Estimates, from a fitted model

ML-estimated elastic constant c11 [GPa]:
Tb2Ti2S7 134
GaMnRh2 231
OSe 24.7
YSrOF3 160
OP 29.3
TiSiNi2Ge 232
Be0.9Ni0.1 286
SrICl 50
Ti2La2S2O5 225
CaLiH3 112
RhAsNi2 247
Ni1.04Al0.193Si1.737 242
Cu0.7Ni2.34Al0.88Ta0.08 253
Ca0.99Lu0.01 26.5
PbMg0.1Ta0.9O3 206
HBrO3 39.9